# Values estimated by a neural network for real and hypothetical materials

MoRbF4 [C2/m] by ML-r2SCAN meta-GGA → ion-clamped dielectric constant (r²SCAN) 2.30
SnGa2MgO6 [C2/m], (10-1) surface plane by ML-r2SCAN meta-GGA → E_surf 0.97 J/m²